Predictions of a model fitted to DFT for possibly hypothetical materials:

[ML-r2SCAN+rVV10] I3O9Sb [No. 148]: hole effective mass = 4.4 m_0